- ZrOSe in P213, No. 198, V_Se center: ML-DFT-HSE06 (remark: further charges may be stable) ε(+/0) − Ev 2.2 eV
- SrTaF7 in P21/m, W on Ta's site: ML-r²SCAN with HSE06 band edges (remark: further charges may be stable) ε(+/0) − Ev 4.6 eV
- SrAs2O6 in R3, No. 146, O_i center: ML-r²SCAN with HSE06 band edges (remark: further charges may be stable) ε(+/0) − Ev 1.8 eV
- InGeSe in R-3m, I on Se's site: ML-r²SCAN+rVV10 with HSE06 band edges (remark: further charges may be stable) ε(+/0) − Ev 0.7 eV